# Machine-learning estimates for materials that may not exist (not simulated directly)

Crystal  Space group  Functional  Predicted minimum direct band gap with spin-orbit coupling [eV]
NaTl3Cl6  P21/c  ML-HSE06  2.86